CaRuAs₂ (P4/nmm, tetragonal) was studied in ML-r2SCAN meta-GGA, where its imaginary dielectric function ε2 (interband only) at 5 eV equals 7.42.
Within ML-r2SCAN meta-GGA, Lu₄La₅ (P6₃/mmc, hexagonal) is found to have a volume per atom of 34.1 Å^3/atom.
La₂Si₂O₇ (P2₁/c, monoclinic) was studied in ML-r2SCAN shifted to the HSE06 gap, where its V-number equals 60.5.
Ga₂S₅ (I4/m, tetragonal) was studied in ML-r2SCAN+rVV10, where its valence-band hole effective mass within the ab plane equals 0.88 m0.